compound, space group, system, functional, remark, result
CoRh5Ir2, I4/mmm, -, ML-r²SCAN, -, estimated energy band gap 0.00 eV
Tl2ZnSiTe4, I-42m, -, ML-r2SCAN and r2SCAN+rVV10, -, high-frequency dielectric constant ε_∞ 10.8
SiS2 (silicon(IV) sulfide), P21/c, N_S, ML-r2SCAN with HSE06 band edges, further charges may be stable, trap level E_t − E_v (0/-1) 1.30 eV
"amorphous yttrium-carbon-nitrogen (8 at.% Y, 84 at.% C and 8 at.% N, 3.523 g/cm3)", -, -, ML-r2SCAN+rVV10, a learned potential made the glass, E_form 0.44 eV atom⁻¹